Predictions of a model fitted to DFT for known or invented materials (not calculations).

| Formula | Method | Remark | Electron barrier from the first layer into the second [eV] |
|---|---|---|---|
| Ge/In0.3125Al0.625Ga0.0625As interface, (001) orientation, at the in-plane lattice constant of InP | ML-HSE06 + spin-orbit coupling | this method failed a lab check | 0.51 |
| In0.25Ga0.75As0.75Sb0.25/In0.9375Ga0.0625P on GaAs(001) | ML-HSE06 + spin-orbit coupling | this method failed a lab check | 0.01 |